Machine-learning estimates for known or invented materials (not simulated directly).

Crystal	Symmetry	System	Method	Remark	Result
TiWAl2	C2/m, monoclinic	(001) facet	ML-DFT-r2SCAN	-	specific surface energy 1.63 J/m^2
amorphous titanium-carbon-nitrogen (35 at.% Ti, 23 at.% C and 42 at.% N, 2.756 g/cc)	-	-	ML-r²SCAN+rVV10	a learned potential made the glass	E_form -0.93 eV/atom
KGdCuO3	P-1	-	ML-r²SCAN+U	-	CBM effective mass 4.8 m₀
KBiGeS3	P2_1/m, monoclinic	-	ML-r²SCAN+rVV10	-	CBM effective mass 0.43 m₀
C7H8BBrO3	P-1, triclinic	-	ML-DFT-HSE06	-	estimated VBM–CBM gap 4.29 eV
Sc3TiAgSe8	P-3m1	-	ML-r²SCAN+rVV10	-	unscreened plasma frequency 1.93 eV
Mo-terminated Mo3Si(001) (A15 type) with a Rh(111) overlayer	-	-	ML-r²SCAN+rVV10	this method failed a lab check	work of separation (WoS) 4.75 J/m^2
Ti3SiN4	Pm-3m, cubic	-	ML-DFT-r2SCAN	-	modulus of rigidity 130 GPa
CuSiSe	P31m, trigonal	-	ML-optB86b-vdW	-	estimated VBM–CBM gap 0.00 eV
Y2MgS4	Fd-3m, cubic	(110) facet	ML-DFT-r2SCAN	-	ionisation energy 5.61 eV
YAlO3(100) (orthorhombic perovskite type) with a Zn(0001) overlayer	-	-	ML-r²SCAN+rVV10	this method failed a lab check	work of separation (WoS) 0.82 J/m^2
wurtz-stannite Cu2MgSiS4(110)/rhombohedral Bi2Se3(0001)	-	-	ML-r²SCAN+rVV10 with HSE06 band edges	-	barrier height for holes going from Cu2MgSiS4 to Bi2Se3 0.25 eV